Rb2Ag2ZrTe4 (C222), neutral Ag vacancy, Ag-rich by ML-r2SCAN+rVV10 => ΔE$_f$ 1.0 eV